# Values estimated by a neural network for materials that may not exist

an ML model of the study of adsorption in HSE06+D4 (starting from r2SCAN's structures) gives a (011) slab of orthorhombic ThVN<sub>2</sub> (Pnma) a CO adsorption energy (HSE06+D4) of -2.1 eV.